HoLiSe2(0001) slab (P-31m), from the bulk band edges by ML-r²SCAN (remark: 4f levels left out) => ionisation energy 4.57 eV
LiGa6Si (Cmce), (110) surface, from the bulk band edges by ML-HSE => ionisation energy 4.61 eV